| Formula | Space group | Case | Method | Remark | Result |
|---|---|---|---|---|---|
| tetragonal ReIrZn | I4mm | - | ML-r²SCAN | - | least unscreened plasma energy over polarisations 3.9 eV |
| tetragonal Zr₃Se₄S₂ | P4/mmm | - | ML-r2SCAN+rVV10 | - | highest plasma frequency 1.3 eV |
| monoclinic PdTaF₆ | C2/m | - | ML-r2SCAN+rVV10 shifted to the HSE06 gap | - | refractive index at 589 nm 1.6 |
| BeCdTe2 | Cm | - | ML-r2SCAN+rVV10 | - | universal anisotropy index 0.6 |
| orthorhombic La₆Y₄Be₅S₂₀ | Pnma | 300 K | ML-r2SCAN+rVV10 | - | median speed (heat carriers) 2.6 km/s |
| monoclinic MgCd₄Se₅ | P2 | neutral Se vacancy | ML-r2SCAN+rVV10 | - | change of the net moment by a vacancy 0.00 μB |
| rhombohedral RbDyS₂ | R3̄m | Ba incorporated on the Rb sublattice, defect formation energy minimized over growth conditions | ML-r2SCAN+rVV10 with HSE06 band edges | further charges may be stable | formation energy with Fermi level at valence band top (charge +1) -2.5 eV |
| monoclinic Ra₃SrCa₄F₁₆ | Cm | - | ML-r²SCAN | - | vibrational free energy (1000 K) -342 meV/atom |